Calculated results with some random noise added

| formula | symmetry | case | method | remark | result |
|---|---|---|---|---|---|
| quartz (SiO<sub>2</sub>) | P3<sub>2</sub>21, #154 | complex of Si-site Mg and O-site N | approximate HSE06 | Mg_Si–N_O can rearrange into a lower defect | (2+/1+) double donor level above the valence band 2.28 eV |
| m-ZrO<sub>2</sub> | - | complex of Zr-site Nb and H in an interstitial position | approximate HSE06 | - | (1+/0) donor level above the valence band 3.35 eV |
| diamond cubic Si | - | complex of Ge at a substitutional site and F in an interstitial position | approximate HSE06 | - | (1+/1−) transition level above the valence band 0.57 eV |
| alpha-quartz GeO2 | P3121 | Hf on Ge's site next to Hf on Ge's site | approximate HSE06 | - | (1+/0) donor level above the valence band 0.96 eV |
| hexagonal La2O3 | P-3m1 | Si on La's site | approximate HSE06 | - | (1+/1−) transition level above the valence band 4.78 eV |
| bixbyite In<sub>2</sub>O<sub>3</sub> | - | complex of O-site F and O-site N | approximate HSE06 | F_O–N_O(+5) may not be converged | (5+/4+) transition level above the valence band 0.86 eV |
| rhombohedral LaAlO<sub>3</sub> | - | complex of La-site Sr and a missing O atom | approximate HSE06 | - | acceptor ionization energy (0/1−) 4.03 eV |
| wurtzite ZnO | - | complex of O-site F and H in an interstitial position | approximate HSE06 | F_O–H_i(+2) is lower with its parts further apart | (2+/0) transition level above the valence band 2.61 eV |
| zinc blende GaSb | F-43m, #216 | complex of Sb-site Si and a missing Ga atom | approximate HSE06 | Si_Sb–v_Ga can rearrange into a lower defect | (2−/3−) triple acceptor level above the valence band 0.84 eV |
| hafnon (HfSiO<sub>4</sub>) | - | complex of Si-site P and a Si-on-Hf antisite defect | approximate HSE06 | P_Si–Si_Hf(-4) may not be converged; the host may rearrange around P_Si–Si_Hf(-4) | (1−/4−) transition level above the valence band 5.84 eV |
| cubic Y<sub>2</sub>O<sub>3</sub> | Ia-3, #206 | complex of Y-site Hf and a missing O atom | approximate HSE06 | - | acceptor ionization energy (0/1−) 5.8 eV |
| BN | F-43m | Mg on B's site next to S on N's site | approximate HSE06 | - | (1+/0) donor level above the valence band -0.04 eV |
| wurtzite GaN | P63mc | As on N's site next to Zn on Ga's site | approximate HSE06 | As_N–Zn_Ga can rearrange into a lower defect | (1+/0) donor level above the valence band 0.72 eV |
| 3C-SiC | - | complex of C-site B and Si-site B | approximate HSE06 | - | acceptor ionization energy (0/1−) 1.25 eV |
| Hf1 O2 | Pca2<sub>1</sub>, #29 | complex of Hf-site Sr and Hf-site Ta | approximate HSE06 | some electrons of Sr_Hf–Ta_Hf(-4) may be the host's own | (2−/4−) transition level above the valence band 5.69 eV |
| zinc blende GaAs | - | complex of an As-on-Ga antisite defect and a Ga-on-As antisite defect | approximate HSE06 | - | (0/2−) transition level above the valence band 1.27 eV |
| α-Al2O3 | R-3c | C on Al's site next to Si on Al's site | approximate HSE06 | - | (1+/0) donor level above the valence band 4.66 eV |
| zinc blende CdTe | - | complex of Cd-site Ga and a missing Te atom | approximate HSE06 | - | (3+/1+) transition level above the valence band 0.15 eV |
| Hf1 O4 Zr1 | Pc, #7 | complex of O-site C and Zr-site Y, ordered alloy structure | approximate HSE06 | - | (2+/1+) double donor level above the valence band 3.17 eV |
| zinc-blende GaP | F-43m | Si on Ga's site next to Si on Ga's site | approximate HSE06 | - | (1+/0) donor level above the valence band 2.41 eV |
| diamond (C) | - | complex of S at a substitutional site and S at a substitutional site | approximate HSE06 | - | (1−/2−) double acceptor level above the valence band 5.08 eV |
| antiferrodistortive SrTiO<sub>3</sub> | - | complex of a missing O atom and a missing Sr atom | approximate HSE06 | sensitive to the host's soft mode; the perfect host can distort, which the reference lacks; the host may rearrange around v_O–v_Sr(+2) | (2+/0) transition level above the valence band 0.48 eV |
| beta-Ga2O3 | C2/m | S on O's site next to a vacancy of Ga | approximate HSE06 | S_O–v_Ga can rearrange into a lower defect | (1−/3−) transition level above the valence band 3.24 eV |